Properties predicted by machine learning for possibly hypothetical materials.

formula & symmetry & system & theory & remark & ε(1+/0) − E$_v$ [eV] \\
\hline
orthorhombic MgO$_4$Te & Pbcn, no. 60 & oxygen vacancy & ML-DD-RSH-CAM & further charges may be stable & 3.05 \\
tetragonal BaGa$_2$In$_2$O$_7$ & P4$_2$/mnm, no. 136 & oxygen vacancy & ML-hybrid DFT (HSE06) & further charges may be stable & 2.68 \\
trigonal MgZn4Sb3PbF27 & P3, no. 143 & sulfur atom occupying a fluorine lattice site (SF) & ML-hybrid DFT (HSE06) & further charges may be stable & 2.51 \\
arsenopyrite-type RhSb$_2$ & - & tellurium on the antimony site & ML-hybrid DFT (HSE06) & further charges may be stable & 0.20 \\
orthorhombic perovskite O$_3$PbZr & Pbam, no. 55 & iron on the zirconium site & ML-r²SCAN with HSE06 band edges & further charges may be stable & 0.71 \\
triclinic Na$_2$Ba(H$_2$P$_2$O$_7$)$_2$·2H$_2$O & P$\bar{1}$, no. 2 & interstitial barium & ML-hybrid DFT (HSE06) & further charges may be stable & 5.55 \\
tetragonal Mg$_2$P$_4$SnTi & I$\bar{4}$, no. 82 & niobium on the tin site & ML-r²SCAN with HSE06 band edges & further charges may be stable & 1.07 \\
rhombohedral Ba$_3$O$_{12}$SrW$_2$Zn$_2$ & R3m, no. 160 & praseodymium on the barium site & ML-hybrid DFT (HSE06) & further charges may be stable; 4f levels left out & 3.93 \\
orthorhombic S$_5$Tm$_2$Zr & Pnma, no. 62 & interstitial thulium & ML-DD-RSH-CAM & further charges may be stable; 4f levels left out & 2.09 \\
tetragonal Hg$_4$Se$_5$Zn & I$\bar{4}$, no. 82 & interstitial zinc & ML-r²SCAN+rVV10 with HSE06 band edges & further charges may be stable & 0.32 \\
BaSe2 & C2/c & P on Se's site & ML-DD-RSH-CAM & further charges may be stable & 0.45 \\
monoclinic Ba$_2$O$_4$Si & P2$_1$/c, no. 14 & interstitial oxygen & ML-r²SCAN with HSE06 band edges & further charges may be stable & 0.95 \\
tetragonal Cd$_3$Te$_4$Zn & P$\bar{4}$m2, no. 115 & interstitial cadmium & ML-r²SCAN+rVV10 with HSE06 band edges & further charges may be stable & 1.43 \\
Yb2MgS4 & Fd-3m & interstitial S & ML-r²SCAN with HSE06 band edges & further charges may be stable & 0.50 \\
orthorhombic O$_8$Sn$_3$Ti & Immm, no. 71 & gallium on the titanium site & ML-r²SCAN with HSE06 band edges & further charges may be stable & 0.33 \\
ZnTe & P63mc & Te on Zn's site & ML-r²SCAN with HSE06 band edges & further charges may be stable & 0.43 \\
β-Al$_2$Ca$_3$N$_4$ & - & lanthanum on the calcium site & ML-hybrid DFT (HSE06) & further charges may be stable & 3.43 \\
Sc2CF2 & P-3m1 & Fe on Sc's site & ML-hybrid DFT (HSE06) & further charges may be stable & 0.25 \\
MgCdSi2P4 & I-4 & V on Cd's site & ML-hybrid DFT (HSE06) & further charges may be stable & 0.87 \\
monoclinic Al$_2$GaN$_3$ & Cc, no. 9 & lithium on the gallium site & ML-r²SCAN with HSE06 band edges & further charges may be stable & 0.68 \\
monoclinic Nb$_2$SiTe$_4$ & P2$_1$/c, no. 14 & fluorine on the tellurium site & ML-r²SCAN+rVV10 with HSE06 band edges & further charges may be stable & 0.08 \\
monoclinic Cs$_5$Ge$_2$S$_6$Te & C2/c, no. 15 & cesium vacancy & ML-r²SCAN+rVV10 with HSE06 band edges & further charges may be stable & 0.31 \\
CdSe & F-43m & Ni on Cd's site & ML-r²SCAN+rVV10 with HSE06 band edges & further charges may be stable & 0.23 \\
SnB4O7 & Pmn21 & N on O's site & ML-r²SCAN with HSE06 band edges & further charges may be stable & 0.21 \\